Machine-learning estimates, not calculations

formula & functional & remark & work of separation [J/m2] \\
\hline
I4/mmm Gd2BiO2(001) on P6/mmm CoSn(0001) & ML-r2SCAN+rVV10 & - & 3.01 \\
CuPd(110) on top of MgWO$_4$($\bar{1}$11) & ML-r2SCAN+rVV10 & this method failed a lab check: a work of adhesion's change between two substrates & 0.92 \\
tetragonal TiGa$_3$(001)/rhombohedral PdCoO$_2$(01$\bar{1}$2) & ML-r2SCAN+rVV10 & - & 2.89 \\
cubic V$_3$Ge(100)/cubic MgAu(100) & ML-r2SCAN+rVV10 & - & 3.12 \\